Task: estimate the ML-r²SCAN result for Au3Nb on amorphous SiO2 (remark: a learned potential made the glass; this method failed a lab check).
Answer: effective work function of the metal on the dielectric 4.55 eV

Task: estimate the ML-r²SCAN result for Cu5Bi4Sb6Te5 [P-3m1].
Answer: room-temperature resistivity 83 uOhm cm

Task: estimate the ML-r²SCAN result for Ta3Ag on a-Al2O3 (remark: a learned potential made the glass; this method failed a lab check).
Answer: effective work function of the metal on the dielectric 3.88 eV

Q: What does ML-r²SCAN give for WN2 (tungsten dinitride) [P63/mmc]?
A: The ΔH_f is -0.35 eV per atom.

Q: What does ML-HSE give for HfCo2Si2 [Pbcm]?
A: The predicted E_gap is 0.00 eV.

Task: estimate the ML-r2SCAN+rVV10 result for the (111) facet of LuIn [Pm-3m].
Answer: surface energy σ 1.26 J m⁻²

Q: What does ML-r²SCAN give for Sr4PI5 [C2/m]?
A: The CBM effective mass is 0.54 m0.

Q: What does ML-r²SCAN give for Rb6U3Al4Si8Pb3O40 [Fm-3m]?
A: The CBM effective mass is 13.3 m0.